Be2Ge3In8 (P4_332, no. 212) | ML-DD-r2SCANH with spin-orbit coupling | predicted band gap: 0.30 eV